A fitted model's guesses for real and hypothetical materials (not first-principles results).

We ran ML-r2SCAN+rVV10 on amorphous Sn90Si10 oxide (remark: a learned potential made the glass) and found that its ΔE<sub>f</sub> is -1.83 eV per atom.
We ran ML-r2SCAN meta-GGA on LiGa(SeO3)2 (space group I-42d) and found that its estimated bandgap energy is 4.94 eV.
When Ho2MgBe8Zn2Te14 (space group I-4m2) is calculated with ML-r2SCAN+rVV10, the B<sub>0</sub> is 54 GPa.
We ran ML-r2SCAN+rVV10 on Rb<sub>7</sub>HgPbI<sub>3</sub>Br<sub>2</sub>Cl<sub>6</sub> (space group I-4) and found that its electron effective mass m* is 1.47 mₑ.
When the GaAs/Zn<sub>0.8125</sub>Cd<sub>0.1875</sub>S<sub>0.5625</sub>Se<sub>0.4375</sub> heterojunction, (001) orientation, at the in-plane lattice constant of GaAs is calculated with ML-HSE06 with spin–orbit coupling (remark: this method failed a lab check), the conduction band discontinuity ΔE<sub>c</sub> (positive if higher in Zn<sub>0.8125</sub>Cd<sub>0.1875</sub>S<sub>0.5625</sub>Se<sub>0.4375</sub>) is -0.01 eV.
When the BaZnAs<sub>2</sub>O<sub>7</sub>(010) surface (space group P-1) is calculated with ML-r2SCAN meta-GGA, the valence band maximum below the vacuum level is 7.21 eV.
When a-Ti-Si-La-O (cation ratio Ti:Si:La = 68:18:14) is calculated with ML-r2SCAN+rVV10 (remark: a learned potential made the glass), the elastic modulus is 103 GPa.
When I4/mmm WSi2(101) on R-3m HgIn(10-14) is calculated with ML-r2SCAN+rVV10 (remark: this method failed a lab check), the work of separation (WoS) is 1.80 J/m2.
When a stack of two Bi monolayers is calculated with ML-r2SCAN+rVV10 (remark: this method failed a lab check), the reversible work of separation per unit interface area is 0.374 J/m2.
When 1L arsenene in contact with Pd(110) is calculated with ML-r2SCAN+rVV10 with HSE06 band edges (remark: this method failed a lab check), the electron barrier height is 0.98 eV.
When BaRhCa2Pt (space group P4/mmm) is calculated with ML-r2SCAN meta-GGA, the shear modulus G is 20.4 GPa.
When In<sub>4</sub>As<sub>2</sub>Se<sub>3</sub> (space group C2) is calculated with ML-r2SCAN and r2SCAN+rVV10, the optical dielectric constant is 8.8.
When Si(111) contacted by TiC is calculated with ML-r2SCAN meta-GGA, the interface energy is 0.82 J/m2.
We ran ML-r2SCAN meta-GGA on Sr2Pt3Zn (space group P63/mmc) and found that its ΔH<sub>f</sub> is -0.85 eV per atom.
We ran ML-r2SCAN meta-GGA on Fe<sub>2</sub>Au<sub>3</sub>Al (space group Cmmm) and found that its shear modulus G is 38.1 GPa.
When BaSrYF7 (space group P4/mmm) is calculated with ML-r2SCAN meta-GGA, the effective hole mass is 6.1 mₑ.